1. Ga₃Ba₂Ge (Cm): ML-DFT-r2SCAN real permittivity ε′ at 633 nm 8.3
2. Zr7Zn4CoSn9 (Fd-3m): ML-DFT-r2SCAN real permittivity ε′ at 633 nm 5.4
3. Cu₈Co₂Ba₂CsGe₆ (Amm2): ML-DFT-r2SCAN real permittivity ε′ at 633 nm -0.3
4. Sc₂Re (Pmmn): ML-DFT-r2SCAN real permittivity ε′ at 633 nm 5.1